Estimated by a model fitted to DFT

| Compound | Theory | Remark | Work of separation W_sep [J/m^2] |
|---|---|---|---|
| cubic YMg(100) covered by cubic Ir(100) | ML-r²SCAN+rVV10 | - | 4.92 |
| Pm-3m Ti3AlC(111) on P42/mnm TaO2(101) | ML-r²SCAN+rVV10 | - | 3.72 |
| rhombohedral Ni₃Se₂(101̄1) covered by face-centered cubic Pt(110) | ML-r²SCAN+rVV10 | - | 2.41 |
| hexagonal YSi₂(101̄1) covered by rhombohedral Ti₅Al₂C₃(0001) | ML-r²SCAN+rVV10 | - | 3.48 |
| tetragonal Pt₂Si(101) covered by monoclinic Ta₂Te₃(201̄) | ML-r²SCAN+rVV10 | - | 0.88 |
| trigonal SrMg₂Sb₂(0001) covered by FeB-type ZrGe(001) | ML-r²SCAN+rVV10 | this method failed a lab check: work of separation | 1.25 |
| Pm-3m TiRu(100) on P3121 BaZnO2(01-12) | ML-r²SCAN+rVV10 | this method failed a lab check: work of separation | 2.57 |
| hexagonal BeO(101̄0) covered by rhombohedral GeTe(112̄0) | ML-r²SCAN+rVV10 | - | 0.42 |
| hexagonal YSi₂(101̄1) covered by orthorhombic IrGe(001) | ML-r²SCAN+rVV10 | - | 2.6 |
| C2/c BiVO4(010) on P42/nmc HfO2(100) | ML-r²SCAN+rVV10 | - | 1.31 |
| anti-ThCr2Si2-type Gd₂BiO₂(001) covered by hexagonal Zr₅Al₃C(101̄0) | ML-r²SCAN+rVV10 | - | 2.5 |
| rhombohedral RbLaS₂(101̄4) covered by tetragonal MgH₂(100) | ML-r²SCAN+rVV10 | - | 0.59 |
| cubic CsPbBr₃(100) covered by rhombohedral KErS₂(101̄4) | ML-r²SCAN+rVV10 | - | 0.63 |
| Pd(111)/Li₂SiO₃(100) stack | ML-r²SCAN+rVV10 | this method failed a lab check: a work of adhesion's change between two substrates | 0.65 |
| cubic ZnTe(110) covered by cubic ScB₁₂(110) | ML-r²SCAN+rVV10 | this method failed a lab check: work of separation | 1.42 |
| SiO₂(001) [I4̄2d] covered by tetragonal TaRu(110) | ML-r²SCAN+rVV10 | this method failed a lab check: work of separation | 2.88 |